Estimates, from a fitted model

Table. ML-estimated thermal conductivity [W/mK].
YO0.188Si0.752 7.0
KFe2BO5 4.85
RbHSe (rubidium hydroselenide) [#11] 1.44
ordered GaSb0.5P0.5 [#122] 11.8
SnPbWO5 1.45
InAgHgSe3 [#8] 0.57
Rb5ReCl9 0.58
K3AsS4 (potassium tetrathioarsenate) 1.23
Ta4GeTe4 [#55] 1.52
KZr2As3O12 3.52
TbH5SeI3N7 1.17
Ca0.4Sr0.6F2 3.95
CaGeSi3O9 3.17
K3SbTe4 0.73
ScRhSb 8.9
IrI3 2.01
Ga0.94B0.06As 12.3
TlAg0.8Cu0.2Te 0.298
Al2Cr6CdSe13 1.82
CaScGaO4 4.35
PrSbS4 1.22
CaSrPb1.5Si0.5O6 1.49
CsYS2 2.26
ScAl2H9 5.2